Estimates, from a fitted model

For each compound: ML-estimated ε_0; ML-estimated shear modulus [GPa]; ML-estimated enthalpy of formation [eV per atom]; ML-estimated energy gap [eV]
OsInClO₃ = 12.6 30 -1.31 1.24
strontium europium niobium oxide (Sr₂EuNbO₆) = 31.5 63 -3.35 3.46
lead titanium tin oxide (PbTi₀.₇₄Sn₀.₂₆O₃) = 296 44 -2.29 3.68
orthorhombic KSrAs₃O₉ (space group #19) = 8.4 28 -1.94 4.67
ClN₃ = 3.71 4.4 0.56 4.29
barium indium molybdenum oxide (Ba₃In₂MoO₉) = 35.2 72 -2.56 2.75
lithium sodium iron oxide (Li₀.₂₆Na₀.₇₄FeO₂) = 14.8 49 -1.84 2.17
La₀.₉Tb₀.₁H₀.₉₂I₂ = 9.3 14 -1.55 3.80
SrCdC₂O₆ = 8.7 32 -2.03 5.18
samarium iridium oxide (Sm₆IrO₁₂) = 20.6 64 -3.22 1.37
beryllium diphosphide (BeP₂) = 9.2 66 -0.44 1.70
Mo₃Mg₃Tm₄Ca₆O₂₄ = 19.3 71 -3.15 2.96
AgAsH₂O₃ = 7.7 10 -0.94 3.57
barium lanthanum tantalum oxide (Ba₂LaTaO₆) = 39.7 47 -3.41 4.48
Bi₂Se₂.₁S₀.₉ = 81 21 -0.31 0.40
Ca₂BeGe₂O₇ = 12.9 31 -2.72 5.57
lithium neodymium niobium oxide (LiNd₂NbO₆) = 26.2 59 -3.31 4.04
MgCsN₃O₆ = 5.5 17 -1.01 3.30
Sc0.99V0.01N0.85O0.12 = 29.6 150 -2.28 1.39
Cu₂K₅CeCl₁₂O₂₄ = 5.9 10 -0.72 2.48
Sr₃Rb₂P₄O₁₄ = 7.4 26 -2.96 6.78
Ba3O6RhTm = 15.3 52 -2.84 2.31
barium samarium neodymium oxide (Ba₃SmNd₃O₉) = 28.1 51 -3.43 4.65
SrSm3H7S3O18 = 9.7 28 -2.21 6.64